# Estimates from a network trained on simulations for known or invented materials

We ran ML-r2SCAN+U on VMn2ScO6 (space group R3, no. 146) and found that its Debye temperature from the mean phonon frequency is 662 K.

We ran ML-r2SCAN on ThCs2F6 (space group Immm, no. 71) and found that its Debye temperature from the mean phonon frequency is 362 K.

We ran ML-r2SCAN on AgTiBO4 (space group I-4) and found that its Debye temperature from the mean phonon frequency is 852 K.

When Rh3Pd2Ir3Ag (space group C2/m, no. 12) is calculated with ML-r2SCAN, the Debye temperature from the mean phonon frequency is 285 K.

When KCuAcS3 (space group P21/m, no. 11) is calculated with ML-r2SCAN, the Debye temperature from the mean phonon frequency is 302 K.

When NbDy (space group I41md) is calculated with ML-r2SCAN, the Debye temperature from the mean phonon frequency is 219 K.

When ZnNi2F6 (space group P-31m) is calculated with ML-r2SCAN+U, the Debye temperature from the mean phonon frequency is 541 K.

We ran ML-r2SCAN on Mg2SeO3F2 (space group Pnma, no. 62) and found that its Debye temperature from the mean phonon frequency is 697 K.